{"compound": "La3SbS6", "space_group": "P21/m", "method": "ML-r2SCAN+rVV10", "elastic constant (C13) [GPa]": 37}
{"compound": "Sr2ZnAs2", "space_group": "Cmc21", "method": "ML-r2SCAN+rVV10", "elastic constant (C13) [GPa]": 28}
{"compound": "LaCaB5O10", "space_group": "C2/m", "method": "ML-r2SCAN", "elastic constant (C13) [GPa]": 77}
{"compound": "SrMn9Sb2", "space_group": "P4/mmm", "method": "ML-r2SCAN", "elastic constant (C13) [GPa]": 33}
{"compound": "Tb4GaAl3", "space_group": "Pmm2", "method": "ML-r2SCAN", "elastic constant (C13) [GPa]": 35}
{"compound": "Ca2PdIr3P4", "space_group": "P-4m2", "method": "ML-r2SCAN", "elastic constant (C13) [GPa]": 132}
{"compound": "La2Fe3CoGe4", "space_group": "C222", "method": "ML-r2SCAN", "elastic constant (C13) [GPa]": 63}
{"compound": "CaY2Mg2Ag7", "space_group": "P1", "method": "ML-r2SCAN", "elastic constant (C13) [GPa]": 49}
{"compound": "Mg2AlPdGa4", "space_group": "Amm2", "method": "ML-r2SCAN", "elastic constant (C13) [GPa]": 50}
{"compound": "Sr3Bi6Te4Se8", "space_group": "P4", "method": "ML-r2SCAN+rVV10", "elastic constant (C13) [GPa]": 21}
{"compound": "Sc4O5S", "space_group": "C2/m", "method": "ML-r2SCAN+rVV10", "elastic constant (C13) [GPa]": 81}
{"compound": "C18H20Bi4Te4", "space_group": "P1", "method": "ML-r2SCAN+rVV10", "elastic constant (C13) [GPa]": 8}
{"compound": "åkermanite-type Sr2CuSi2O7", "method": "ML-r2SCAN+U", "elastic constant (C13) [GPa]": 61}
{"compound": "Nb7Zn7Fe15Pd2", "space_group": "Cm", "method": "ML-r2SCAN", "elastic constant (C13) [GPa]": 101}
{"compound": "C14H8Rh2O6Os", "space_group": "P-1", "method": "ML-r2SCAN+rVV10", "elastic constant (C13) [GPa]": 12}
{"compound": "NbO(AsO4)", "space_group": "Pnma", "method": "ML-r2SCAN", "elastic constant (C13) [GPa]": 85}